# Values estimated by a neural network for real and hypothetical materials

compound	symmetry	system	method	remark	result
CsLuO2	P63/mmc, #194	300 K	ML-r2SCAN+rVV10	-	frequency below which heat is carried (90%) 156 cm-1
NdZnGa3	I4mm, #107	-	ML-DFT-r2SCAN	-	Poisson ratio 0.285
Ba6GaSn10BiPt3	I4/mmm	-	ML-r2SCAN+rVV10	-	highest plasma frequency 2.95 eV
nickel perchlorate	R-3, #148	300 K	ML-r2SCAN+rVV10	-	frequency below which heat is carried (90%) 161 cm-1
H8C10N4O5	R-3, #148	300 K	ML-DFT-r2SCAN	-	isochoric heat capacity 1.72 MJ/(m³ K)
Ho26Ir27Au	Pm-3m	-	ML-DFT-r2SCAN	-	elastic constant (C12) 124 GPa
KCe2S6	Immm, #71	-	ML-r2SCAN+rVV10	-	log moment slope with log volume 0.30
In0.0625Ga0.9375As0.875P0.125–GaP0.5As0.5 heterointerface, (110) orientation, at the in-plane lattice constant of Ge	-	-	ML-HSE06 + SOC	-	predicted second layer's gap 1.65 eV
Sr2Cu4AlBe3	P-4m2, #115	-	ML-DFT-r2SCAN	-	longitudinal sound speed 4.60 km/s
zinc chromate	C2/m, #12	-	ML-r2SCAN+rVV10	-	predicted least direct gap slope with log volume 2.00 eV
V5Pt6Cr	Immm, #71	-	ML-DFT-r2SCAN	-	interband ε2 (0.75 eV) 48.4
Mg9Sc7TaN7	I4/mmm	-	ML-DFT-r2SCAN	probably metallic, and in good metals electrons carry most of the heat	minimum lattice thermal conductivity 1.35 W/(m K)